According to ML-DFT (r2SCAN), tetragonal CaRu2Si2Sr(001) surface (P4mm, No. 99) has a surface energy of 0.35 J/m². At the ML-DFT (r2SCAN) level, the (10-11) surface of Ta2CuAl3 (P63/mmc) shows a surface energy of 2.39 J/m². At the ML-DFT-PBEsol level, monoclinic Hf6P2Ti(10-2) surface (P21/c, No. 14) shows a surface energy of 2.14 J/m². According to ML-r²SCAN+rVV10, the (110) surface of Sc2O(CO3)2 (P42/m) has a surface energy of 0.66 J/m². At the ML-DFT (r2SCAN) level, monoclinic Nb2SY3(011) surface (Cm, No. 8) shows a surface energy of 1.19 J/m². According to ML-DFT (r2SCAN), hexagonal FSSc(0001) surface (P63/mmc, No. 194) has a surface energy of 0.48 J/m². According to ML-DFT (r2SCAN), the (310) surface of Pb5TeB4 (I4/m) has a surface energy of 0.20 J/m². According to ML-DFT (r2SCAN), rhombohedral silver antimonate(0001) surface (R-3, No. 148) has a surface energy of 0.30 J/m². According to ML-DFT (r2SCAN), orthorhombic CrTb2(001) surface (Pnma, No. 62) has a surface energy of 1.09 J/m². According to ML-r²SCAN+rVV10, hexagonal boron antimonide(10-11) surface (P63/mmc, No. 194) has a surface energy of 0.67 J/m². At the ML-r²SCAN+rVV10 level, the (110) surface of InSb3Pb2S9 (P-1) shows a surface energy of 0.34 J/m². According to ML-r²SCAN+rVV10, rhombohedral ScSe2Y(0001) surface (R-3m, No. 166) has a surface energy of 1.19 J/m². According to ML-DFT (r2SCAN), the (001) surface of Mg5Nb4O15 (P1) has a surface energy of 1.07 J/m². According to ML-DFT (r2SCAN), orthorhombic Ba2O4Zr(110) surface (Pbam, No. 55) has a surface energy of 0.69 J/m². At the ML-r²SCAN+U level, monoclinic F7Tl4W(100) surface (C2/m, No. 12) shows a surface energy of 0.13 J/m². At the ML-DFT (r2SCAN) level, the (100) surface of Fe2Zr (P4/nmm) shows a surface energy of 2.23 J/m². At the ML-r²SCAN+rVV10 level, the (11-20) surface of V5CuSn3 (P63/mcm) shows a surface energy of 1.76 J/m². According to ML-DFT (r2SCAN), tetragonal AcAsBa2O8Zr3(001) surface (P4/nmm, No. 129) has a surface energy of 0.87 J/m². At the ML-r²SCAN+rVV10 level, monoclinic LaSe3Tl3(20-1) surface (P21/m, No. 11) shows a surface energy of 0.24 J/m². According to ML-DFT (r2SCAN), the (11-1) surface of La7YFe8O8N16 (P1) has a surface energy of 1.03 J/m². According to ML-DFT (r2SCAN), rhombohedral Ce2InIr6Sn3(0001) surface (R3, No. 146) has a surface energy of 1.28 J/m². According to ML-DFT (r2SCAN), the (1-10) surface of HgAuF5 (P-1) has a surface energy of 0.21 J/m². According to ML-r²SCAN+rVV10, cubic Cl16Fr6Pb3Zr(110) surface (Pn-3m, No. 224) has a surface energy of 0.24 J/m². According to ML-DFT (r2SCAN), the (001) surface of Y5Zr3Te8 (P4/mmm) has a surface energy of 0.31 J/m². According to ML-DFT (r2SCAN), monoclinic Cu8In7NbO8S8(10-1) surface (C2, No. 5) has a surface energy of 0.50 J/m². At the ML-DFT (r2SCAN) level, the (101) surface of LiAlO2 (Pnma) shows a surface energy of 1.19 J/m². According to ML-DFT (r2SCAN), orthorhombic AgIn2Ni(111) surface (Cmcm, No. 63) has a surface energy of 0.88 J/m². At the ML-DFT (r2SCAN) level, the (211) surface of Cs2PaUO6 (Fm-3m) shows a surface energy of 0.90 J/m². At the ML-r²SCAN+rVV10 level, the (010) surface of TmBi15Br48 (Cm) shows a surface energy of 0.22 J/m². According to ML-DFT (r2SCAN), the (103) surface of Mo2GeSi3 (P4mm) has a surface energy of 2.18 J/m². At the ML-r²SCAN+rVV10 level, tetragonal Ag2HgS4Si(101) surface (I-4, No. 82) shows a surface energy of 0.43 J/m². At the ML-DFT (r2SCAN) level, cubic Cu4ITm(100) surface (F-43m, No. 216) shows a surface energy of 0.60 J/m².